Machine-learning estimates, not calculations

Within ML-r2SCAN+rVV10, a CoAl(110)/Y2O3(110) stack (remark: this method failed a lab check: a work of adhesion's change between two substrates) is found to have an interfacial work of separation of 1.78 J/m^2.

Im-3m Li(100) on P-3m1 La2O2S(0001) was studied in ML-r2SCAN+rVV10 (remark: this method failed a lab check: work of separation), where its interfacial work of separation equals 0.9 J/m^2.

Within ML-r2SCAN+rVV10, P42/nmc HfO2(001) on Pmn21 Ag3PSe4(110) is found to have an interfacial work of separation of 0.35 J/m^2.

the γ-Ni(110)/cubic Sc4C3(100) interface was studied in ML-r2SCAN+rVV10 (remark: this method failed a lab check: work of separation), where its interfacial work of separation equals 3.19 J/m^2.

Within ML-r2SCAN+rVV10, the tetragonal NbAs(001)/L12 Ni3Si(100) interface is found to have an interfacial work of separation of 5.24 J/m^2.

Within ML-r2SCAN+rVV10, Pnnm CuSe2(001) on P-3m1 Li2CeP2(10-11) (remark: this method failed a lab check: work of separation) is found to have an interfacial work of separation of 1.17 J/m^2.

the cubic TiC(100)/rhombohedral Ba2PCl(10-14) interface was studied in ML-r2SCAN+rVV10 (remark: this method failed a lab check: work of separation), where its interfacial work of separation equals 0.76 J/m^2.

the CaF2-type NiSi2(110)/tetragonal CoSn2(100) interface was studied in ML-r2SCAN+rVV10, where its interfacial work of separation equals 1.29 J/m^2.

Within ML-r2SCAN+rVV10, the orthorhombic NiGe(001)/cubic La(100) interface is found to have an interfacial work of separation of 2.89 J/m^2.

the hexagonal Cd(0001)/cubic Laves phase LuIr2(111) interface was studied in ML-r2SCAN+rVV10, where its interfacial work of separation equals 2.64 J/m^2.

Within ML-r2SCAN+rVV10, P-6m2 NbN(10-12) on I-43d Y2C3(100) is found to have an interfacial work of separation of 3.63 J/m^2.

Within ML-r2SCAN+rVV10, Im-3m K(100) on Pca21 ZrO2(100) (remark: this method failed a lab check: work of separation) is found to have an interfacial work of separation of 0.66 J/m^2.

Within ML-r2SCAN+rVV10, the orthorhombic IrGe(011)/hexagonal SrPd5(10-10) interface is found to have an interfacial work of separation of 2.95 J/m^2.

Within ML-r2SCAN+rVV10, the hexagonal NiSb(0001)/tetragonal Sr4As2O(110) interface (remark: this method failed a lab check: work of separation) is found to have an interfacial work of separation of 1.6 J/m^2.

P63/mmc RhTe(10-10) on Pm-3m YPt3(100) was studied in ML-r2SCAN+rVV10, where its interfacial work of separation equals 2.19 J/m^2.

the tetragonal TaP(101)/L12 Ni3Si(110) interface was studied in ML-r2SCAN+rVV10, where its interfacial work of separation equals 4.3 J/m^2.

P-1 Mg2V2O7(001) on R-3m Th3N4(0001) was studied in ML-r2SCAN+rVV10, where its interfacial work of separation equals 1.42 J/m^2.

the tetragonal BaZrN2(001)/tetragonal LaOCl(001) interface was studied in ML-r2SCAN+rVV10, where its interfacial work of separation equals 0.47 J/m^2.

the tetragonal Zr5Te4(100)/zinc-blende BN(110) interface was studied in ML-r2SCAN+rVV10 (remark: this method failed a lab check: work of separation), where its interfacial work of separation equals 0.57 J/m^2.

Within ML-r2SCAN+rVV10, the B1 LaBi(100)/hexagonal Re(0001) interface is found to have an interfacial work of separation of 2.26 J/m^2.

Within ML-r2SCAN+rVV10, the hexagonal YB2(10-11)/tetragonal Ga2AsP(100) [zincblende (110)] interface (remark: this method failed a lab check: work of separation) is found to have an interfacial work of separation of 2.03 J/m^2.

the rhombohedral Bi(01-12)/NiAs-type RhTe(10-10) interface was studied in ML-r2SCAN+rVV10, where its interfacial work of separation equals 0.7 J/m^2.

RuAl(110) on KBr(110) (rock salt structure) was studied in ML-r2SCAN+rVV10 (remark: this method failed a lab check: a work of adhesion's change between two substrates), where its interfacial work of separation equals 0.51 J/m^2.

the orthorhombic NiGe(001)/oP10-CrB4(001) interface was studied in ML-r2SCAN+rVV10, where its interfacial work of separation equals 3.14 J/m^2.

Within ML-r2SCAN+rVV10, the tetragonal TiGa3(112)/α-SeO2(100) interface (remark: this method failed a lab check: work of separation) is found to have an interfacial work of separation of 0.89 J/m^2.

the tetragonal MoO2(100)/rhombohedral BaSnF6(01-12) interface was studied in ML-r2SCAN+rVV10 (remark: this method failed a lab check: work of separation), where its interfacial work of separation equals 0.66 J/m^2.

a Ca(111)/GaN(10−10) stack was studied in ML-r2SCAN+rVV10 (remark: this method failed its lab check), where its interfacial work of separation equals 2.03 J/m^2.

Within ML-r2SCAN+rVV10, the hexagonal ScB2(10-11)/hexagonal Ti(10-10) interface is found to have an interfacial work of separation of 3.87 J/m^2.

the hexagonal Hf3Al3C5(0001)/orthorhombic YSi(010) interface was studied in ML-r2SCAN+rVV10, where its interfacial work of separation equals 1.96 J/m^2.

the hexagonal NiAs(10-10)/cubic Ta3Al2C(110) interface was studied in ML-r2SCAN+rVV10, where its interfacial work of separation equals 2.91 J/m^2.

the monoclinic Cu2GeS3(010)/orthorhombic BaMgF4(010) interface was studied in ML-r2SCAN+rVV10, where its interfacial work of separation equals 0.27 J/m^2.

the cubic Cs2GeF6(110)/tetragonal GeO2(110) interface was studied in ML-r2SCAN+rVV10, where its interfacial work of separation equals 0.39 J/m^2.